Neural-network predictions (not calculations)

ML-DFT (r2SCAN) gives CaHfAs2O8 (I-4m2, no. 119) a static εr of 11.4.
ML-DFT (r2SCAN) predicts that Pr3WO6Br3 (P6_3/m, no. 176) has a static εr of 16.1.